# Output of a DFT surrogate (not calculations)

ML-HSE06 + SOC predicts that the junction between InAs0.625P0.375 and In0.5Al0.5As0.5625P0.4375, pseudomorphic on In0.75Ga0.25As0.0625P0.9375(001) (remark: this method failed a lab check) has a conduction band step from InAs0.625P0.375 to In0.5Al0.5As0.5625P0.4375 of 0.74 eV. an ML model of the study of a defect (r²SCAN+rVV10, against HSE06's band edges) gives a boron dopant on a selenium site in orthorhombic Ge4TeSe3 in Pmn21, #31 (remark: further charges may be stable) a mid-gap defect formation energy in the most favourable chemical-potential limit of 1.67 eV. an ML model of the study of adsorption in HSE06 (starting from r²SCAN's structures) predicts that a hexagonal Y2Co3Ge(11-21) slab in P63/mmc, #194 has an adsorption energy E_ads of CO calculated with the HSE06 hybrid functional of -2.69 eV. ML-r2SCAN meta-GGA predicts that one gold and one cadmium atom with their lattice sites swapped in cubic Y3Cd3Te2Pt4Au3 in F-43m, #216 (charge: 0) has a close anti-site pair energy of 0.39 eV. ML-r²SCAN+rVV10 gives rhombohedral K8AlTeAs9 in R-3m, #166 an effective mass of a hole (m*_h) of 1.80 m0. ML-r2SCAN meta-GGA gives amorphous SiO2/HfO2 with a dipole layer of Hg oxide (3.6×10¹⁴ cations/cm²) (remark: a learned potential made the glass; this method failed a lab check; the HfO2 is largely crystalline) a gate threshold voltage shift of -0.661 V. ML-HSE06 + SOC predicts that the junction between In0.9375Ga0.0625As and Zn0.625Cd0.375Se, pseudomorphic on InP(110) (remark: this method failed a lab check) has a conduction band step from In0.9375Ga0.0625As to Zn0.625Cd0.375Se of 0.37 eV. ML-r²SCAN+rVV10 predicts that a rhombohedral Lu2IBr5(11-20) slab in R3m, #160 has a VBM depth below vacuum of 7.01 eV. ML-r2SCAN meta-GGA predicts that hexagonal Pt6AlCd5 in P6/mmm, #191 has an estimated E_gap of 0.00 eV. ML-r2SCAN meta-GGA gives V2CuAg3Au6 in P4/mmm an estimated E_gap of 0.00 eV. ML-GGA-PBEsol predicts that La5Zr3Mn16As12 in P-62m has an electrical resistivity at 300 K of 217 μΩ cm. ML-r²SCAN+rVV10 gives Sr2Nb2O7(010) [Cmc21] on top of InGaP2(112) [P-4m2] [zincblende (110)] (remark: this method failed a lab check) a work of separation per unit area of 0.82 J/m². ML-r2SCAN meta-GGA gives a Hf/F-terminated diamond(110) Schottky contact an areal energy density of the interface of -3.69 J/m². ML-HSE06 + SOC gives the junction between AlAs0.75P0.25 and InAs, pseudomorphic on GaAs(001) (remark: this method failed a lab check) a valence band step from InAs to AlAs0.75P0.25 of -0.97 eV. ML-r2SCAN meta-GGA predicts that amorphous La0.59Hf0.23Mg0.15Al0.03Ox (remark: a learned potential made the glass) has a static dielectric constant of 22.8. ML-HSE06 + SOC predicts that Al0.375Ga0.625As/In0.375Ga0.625P on GaAs(001) (remark: this method failed a lab check) has a valence band step from In0.375Ga0.625P to Al0.375Ga0.625As of 0.23 eV. ML-r2SCAN meta-GGA predicts that an OsB2/4H-SiC(0001) Schottky contact has an areal energy density of the interface of 1.85 J/m². ML-r2SCAN meta-GGA gives Cs2Sr2Co3TeO14 in Ama2 an average linear thermal expansion coefficient at 300 K of 14.4 ×10⁻⁶ K⁻¹. ML-r²SCAN+rVV10 predicts that monolayer MoSSe (Se side down) on Al(100) has an unrelaxed interfacial cleavage energy of 0.41 J/m². ML-r2SCAN meta-GGA predicts that an YC2/Si(001) Schottky contact, with segregated As has an areal energy density of the interface of 0.16 J/m². ML-r²SCAN+rVV10 predicts that a hexagonal NaCrN2(10-14) slab in P63/mmc, #194 has a surface energy γ of 0.98 J/m². ML-r²SCAN+rVV10 with HSE06 band edges predicts that single-layer InSe/NiSi2(111) (remark: this method failed a lab check) has an n-SBH of 0.48 eV. ML-r²SCAN+rVV10 gives MnSb(10-10) [P63/mmc] on top of LaGa2(10-12) [P6/mmm] (remark: this method failed a lab check) a work of separation per unit area of 1.71 J/m². ML-r2SCAN meta-GGA predicts that a single rhodium impurity atom in hexagonal Hf in P63/mmc, #194 has an E_sol relative to the pure solute element of -0.20 eV.